Estimates, from a fitted model

Columns: ML-estimated Debye temperature θ_D [K]; ML-estimated bulk modulus B [GPa]; ML-estimated average volume per atom [Å³ per atom]; ML-estimated linear thermal expansion coefficient [10⁻⁶/K]; ML-estimated highest phonon frequency [cm⁻¹]
Ge0.85Sn0.15Te 201 35 28.0 15.2 150
HfNbCa 211 59 25.5 10.5 220
Tm2Ir2WO10 352 180 11.79 6.6 830
Se15Pt17 223 120 19.15 8.6 240
SmRu4Al8 430 150 15.51 9.7 420
ScPbSe2 200 52 25.3 15.7 230
Ta23C6 344 240 15.27 6.0 620
EuVRb5CO7 240 43 19.11 20.3 1100